Machine-learning estimates, not calculations

1. Imm2 Cu2SnTe3(010) on Fd-3m Ti2C(110): ML-predicted r²SCAN+rVV10 work of interfacial separation 3.17 J m⁻²